Surrogate-model predictions for possibly hypothetical materials.

Crystal & Space group & Functional & Effective mass of electrons [mₑ] \\
\hline
BaTiSn(SO4)3 & R3c & ML-r2SCAN+U & 19.5 \\
AgV(SO$_4$)$_2$ & R$\bar{3}$ & ML-r2SCAN+U & 10.8 \\
Na$_3$Np$_3$ZrS$_8$ & P$\bar{1}$ & ML-r2SCAN & 0.55 \\
Ga$_2$TiBr$_8$ & R3 & ML-r2SCAN+U+rVV10 & 17.3 \\
TlHgGaF6 & P312 & ML-r2SCAN & 0.92 \\
Ra6Zr2U3PbO18 & C2/m & ML-r2SCAN+U & 8.4 \\
Rb$_3$Sc$_2$Ti$_3$H$_{18}$N$_{13}$ & P$\bar{4}$2m & ML-r2SCAN & 3.9 \\
CdGaBr$_3$ & Pnma & ML-r2SCAN+rVV10 & 0.60 \\
CaVO$_2$(PO$_4$) & P2$_1$/c & ML-r2SCAN & 12.0 \\
Cs$_3$LaSc$_4$Ge$_2$O$_{13}$ & P6$_3$/mmc & ML-r2SCAN & 0.88 \\
BaAg$_2$GeS$_4$ & P4$_1$ & ML-r2SCAN+rVV10 & 0.31 \\
Cs$_4$Tl$_3$CuTe$_4$Se$_{12}$ & P2$_1$2$_1$2$_1$ & ML-r2SCAN+rVV10 & 0.92 \\
Am$_2$CuPtO$_6$ & C2/m & ML-r2SCAN & 7.7 \\
C11H16N4O & P-1 & ML-r2SCAN+rVV10 & 5.9 \\
Sr$_2$Pb(AsO$_4$)$_2$ & R$\bar{3}$m & ML-r2SCAN & 0.71 \\
ordered Al$_{1.5}$Ga$_{0.5}$Sn$_{0.75}$Ge$_{0.25}$O$_5$ & Cmcm & ML-r2SCAN+rVV10 & 0.38 \\
Ba$_2$(OH)$_2$IF & P3m1 & ML-r2SCAN & 0.45 \\
MgNpSbTePd2 & P1 & ML-r2SCAN & 1.01 \\
Cs10VSbO8F4 & P-1 & ML-r2SCAN & 1.74 \\
Sn$_2$SiO$_6$ & P4$_2$/mnm & ML-r2SCAN+rVV10 & 0.30 \\
Ti$_{15}$Pb$_4$WO$_{40}$ & P1 & ML-r2SCAN, without spin-orbit coupling, over all directions & 1.76 \\
Ag$_3$VS$_4$ & Pmn2$_1$ & ML-r2SCAN+rVV10 & 2.44 \\
BaScSe2F & P4/mmm & ML-r2SCAN & 0.38 \\
SrLa$_2$MnO$_6$ & Cc & ML-r2SCAN+U & 2.40 \\